## ordered Mg0.5Zn0.5Te (No. 115)
ML-r²SCAN+rVV10 results
bulk elastic modulus: 44.3 GPa

## AgCu4Y5 (No. 123)
ML-r²SCAN results
predicted band gap Eg: 0.00 eV

## Pt5Ta (No. 123)
ML-r²SCAN+rVV10 results
E_f: -0.50 eV atom⁻¹

## Fe2MoC (No. 63)
ML-r²SCAN results
shear modulus of elasticity: 121 GPa

## ZnTl3F6 (No. 87)
ML-r²SCAN+U results
predicted band gap Eg: 2.33 eV

## Au2RbSb2 (No. 12)
ML-r²SCAN results
mean linear CTE at 300 K: 20.9 ppm/°C

## Np2Te5 (Cmcm), (010) surface
an ML model of the study of adsorption in HSE06 (starting from r²SCAN+rVV10's structures) results
HSE06 adsorption energy of CO: -0.09 eV

## GeSb3 (R-3m), (10-17) surface
ML-r²SCAN+rVV10 results
vacuum work function: 4.47 eV

## (100) GeC2O6 surface (No. 15)
ML-r²SCAN results
IP: 8.40 eV

## CaSnO3 (No. 161)
ML-r²SCAN, quasi-harmonic to first order results
r2SCAN-calculated average linear thermal expansivity at T = 300 K: 7.1 ppm/°C

## LiNi3Ag12Te3Au21 (No. 156)
ML-r²SCAN results
plasma frequency ωp: 4.26 eV

## NpCeSbN2 (No. 107)
ML-r²SCAN results
plasma frequency ωp: 1.46 eV

## non-crystalline In2O3–Al2O3–ZnO (62.3 mol% In2O3, 26.4 mol% Al2O3, 11.3 mol% ZnO)
ML-r²SCAN+rVV10 results
remark: a learned potential made the glass
Young's modulus: 114 GPa

## RuSn2ZrY2 (No. 62)
ML-r²SCAN results
predicted band gap Eg: 0.00 eV

## Rb3HTe (No. 221)
ML-HSE06 results
high-frequency dielectric constant ε∞: 3.49

## TcCdCl6 (No. 162)
ML-r²SCAN+rVV10 results
conduction-band effective mass: 10.2 mₑ